Neural-network predictions for known or invented materials (not calculations).

Formula, Theory, Remark, Electron barrier [eV]
Ru2Si on GaN(10-10), ML-r2SCAN with HSE06 band edges, this method failed a lab check, 1.07
NiSb/Ge (110) interface, ML-r2SCAN with HSE06 band edges, this method failed a lab check, 0.60
VRh3 on ZnTe(001), ML-r2SCAN with HSE06 band edges, this method failed a lab check, 1.48
Pd3B/F-terminated diamond (100) interface, ML-r2SCAN with HSE06 band edges, this method failed a lab check, 1.38
RhPb2 on Si(110), ML-r2SCAN with HSE06 band edges, this method failed a lab check, 0.62
CuGa2/CdTe (110) interface, ML-r2SCAN with HSE06 band edges, this method failed a lab check, 0.26
In/N-terminated diamond (110) interface, ML-r2SCAN with HSE06 band edges, this method failed a lab check, 2.37
Na/BAs (001) interface, ML-r2SCAN with HSE06 band edges, this method failed a lab check, 1.48
WGe2/β-Ga2O3 (001) interface, ML-r2SCAN with HSE06 band edges, this method failed a lab check, 0.79
ZrW2/β-Ga2O3 (001) interface, ML-r2SCAN with HSE06 band edges, this method failed a lab check, 0.05
Mg2La on AlN(10-10), ML-r2SCAN with HSE06 band edges, this method failed a lab check, 2.48
"TiP/Si (100) interface, with La segregation", ML-r2SCAN with HSE06 band edges, this method failed a lab check, 0.26
Sc5Sn3/diamond (111) interface, ML-r2SCAN with HSE06 band edges, this method failed a lab check, 4.00
Zr2Pd/6H-SiC (0001) interface, ML-r2SCAN with HSE06 band edges, this method failed a lab check, 0.87
VZn3/In2AsP (001) interface, ML-r2SCAN with HSE06 band edges, this method failed a lab check, 0.00
AuPb3 on diamond(111), ML-r2SCAN with HSE06 band edges, this method failed a lab check, 4.03
CoSi/AlGaN2 (10-10) interface, ML-r2SCAN with HSE06 band edges, this method failed a lab check, 1.64
ZrSi/H-terminated diamond (110) interface, ML-r2SCAN with HSE06 band edges, this method failed a lab check, 4.64
TiPt8/Ge (111) interface, ML-r2SCAN with HSE06 band edges, this method failed a lab check, 0.71
"AuSn/Si (110) interface, with Te segregation", ML-r2SCAN with HSE06 band edges, this method failed a lab check, 0.48
NiSi on α-Ga2O3(0001), ML-r2SCAN with HSE06 band edges, this method failed a lab check, 0.44
Er5Si3/GaAs (100) interface, ML-r2SCAN with HSE06 band edges, this method failed a lab check; 4f levels left out, 0.29
"LaH2 on Si(001), with segregated Zn", ML-r2SCAN with HSE06 band edges, this method failed a lab check, 0.15
HfOs/InAlAs2 (110) interface, ML-r2SCAN with HSE06 band edges, this method failed a lab check, 0.41